None of the values below was calculated or measured; each is a machine-learned estimate of what the named method would yield. Some random noise has been added.

Our ML-predicted r2SCAN estimate of the interface segregation energy (lowest-energy interface site minus semiconductor bulk site) for interstitial Nb where ScSi (CrB type) meets Ge(110) (remark: an idealized interface) is -3.75 eV.
We report the ML-predicted r2SCAN bulk-to-interface segregation energy for one Cu atom in an interstitial position at the boundary between Ge(111) and a film of TiSi2 (remark: an idealized interface) as -1.11 eV.
For one Si atom in place of a host Ge atom at the Ge(111) face beneath a layer of TiSi (remark: an idealized interface), ML-predicted r2SCAN gives the segregation energy (negative when the best interface site is more stable than a site inside the semiconductor) as -0.5 eV.
For the dopant segregation energy (positive if the dopant prefers the semiconductor interior to every interface site) for a single Fe interstitial at the interface of Si(111) with an overlayer of CaAl2 (remark: an idealized interface), the ML-predicted r2SCAN value is -1.4 eV.
Note on In on a host lattice site sitting between the Zr3Au film and the Si(110) surface (remark: an idealized interface): interface segregation energy with ML-predicted r2SCAN is -1.8 eV.
Here the segregation energy (final minus initial energy as the dopant leaves the semiconductor interior for the best interface site) for N on the Si sublattice where MgGa2 meets Si(111) (remark: an idealized interface) is given by ML-predicted r2SCAN as -1.5 eV.
[ML-predicted r2SCAN] The segregation energy (minimum dopant energy over interface sites minus its energy within the semiconductor) for the Sn_Ge substitutional defect where W2B (relaxed from COD 1511333) meets Ge(110) (remark: an idealized interface) is 0.4 eV.
